ML estimates for real and hypothetical materials (not calculations).

## InNbO<sub>3</sub> (P2<sub>1</sub>/c)
ML-DFT (r2SCAN) results
formation energy per atom: -2.33 eV atom⁻¹